YTh₂Sn₂Ti₃ (I4/mmm), (110)-oriented surface by ML-r2SCAN+rVV10 → work function 3.59 eV
NiPd₃O₄ (Pm3̄n), (100)-oriented surface by ML-DFT (r2SCAN) → work function 4.96 eV
Sr7Ca2Pt (P4/nmm), (110) surface by ML-DFT (r2SCAN) → work function 2.64 eV
CuS₃ (R3̄m), (022̄1)-oriented surface by ML-r2SCAN+rVV10 → work function 5.25 eV
La₈RhIr₃Au₃ (R3̄m), (0001)-oriented surface by ML-DFT (r2SCAN) → work function 2.90 eV
YScAg2Sn2 (P3m1), (11-20) surface by ML-DFT (r2SCAN) → work function 4.22 eV
TaAs₂Te₆ (C2/m), (201̄)-oriented surface by ML-r2SCAN+D4 → work function 4.78 eV
ScOs₂Ga (Fm3̄m), (211)-oriented surface by ML-DFT (r2SCAN) → work function 3.80 eV
Ta₁₂Ti₃Si₇ (P6̄m2), (101̄0)-oriented surface by ML-DFT (r2SCAN) → work function 4.60 eV
VNi₉In₂ (P4/mmm), (112)-oriented surface by ML-DFT (r2SCAN) → work function 4.73 eV
ScCo₄Ni₉Ge₇ (P4/mmm), (001)-oriented surface by ML-DFT (r2SCAN) → work function 4.02 eV
ScNb2Co9 (R-3m), (0001) surface by ML-DFT (r2SCAN) → work function 3.91 eV